Rough figures, taken from calculations and perturbed at random

Q: What does approximate HSE06 give for Cl at a site normally held by O immediately neighbouring substitutional Ca on the Al site in corundum (Al2O3)?
A: The binding energy (positive if they attract) (Fermi level at mid-gap) is 1.24 eV.

Q: What does approximate r2SCAN give for the -1 state of interstitially diffusing N in silicon?
A: The migration barrier (in all three dimensions) is 0.36 eV.

Task: estimate the approximate HSE06 result for a complex of Ge in place of one Ga atom and S at an O site in beta-Ga2O3 [C2/m] (remark: Ge_Ga–S_O(+5) may not be converged; the host may rearrange around Ge_Ga–S_O(+5); S_O(+4) may not be converged; the host may rearrange around S_O(+4)).
Answer: binding energy of the pair in charge state +5 -1.91 eV

Task: estimate the approximate HSE06 result for the Ti_Si-H_i complex in β-Si3N4.
Answer: pair binding energy at total charge -1 0.88 eV

Task: estimate the approximate HSE06 result for Mg on Si's site next to interstitial Li in α-quartz SiO2.
Answer: binding energy (positive if they attract) (Mg_Si(-2) + Li_i(+1) → Mg_Si–Li_i(-1)) 2.9 eV

Q: What does approximate HSE06 give for the S_C-Sn_C pair in diamond (remark: S_C–Sn_C(0) has rearranged away from the named sites; the host may rearrange around S_C–Sn_C(0); S_C–Sn_C(0) may not be converged; S_C–Sn_C(-1) has rearranged away from the named sites; the host may rearrange around S_C–Sn_C(-1); S_C–Sn_C(-1) may not be converged)?
A: The ε(0/-1) − E_V is 3.56 eV.

Task: estimate the approximate HSE06 result for an empty Ga lattice site in the first coordination shell of one Mg atom in place of a host Zn atom in crystalline InGaZnO4, with Ga and Zn ordered in rows (remark: the host may rearrange around Mg_Zn–v_Ga(0); the host may rearrange around v_Ga(0); v_Ga can rearrange into a lower defect).
Answer: stabilization energy of the pair in Mg_Zn(0) + v_Ga(0) → Mg_Zn–v_Ga(0) 0.03 eV

Q: What does approximate HSE06 give for a complex of Ti on the Hf site and Y replacing a Hf atom in monoclinic HfO2?
A: The binding energy with pair and constituents neutral is 0.3 eV.